# Approximate values from a learned model for known or invented materials (not calculations)

a-Se60As40 / an ML model of a learned potential / mass density: 4.23 g/cm³
a-Ge25Si10As26Te26Se13 (at.%) / an ML model of a learned potential / mass density: 4.70 g/cm³
a-Ge22Se60S18 (at.%) / an ML model of a learned potential / mass density: 3.57 g/cm³
a-Si4Sb26Te40S30 (at.%) / an ML model of a learned potential / mass density: 4.91 g/cm³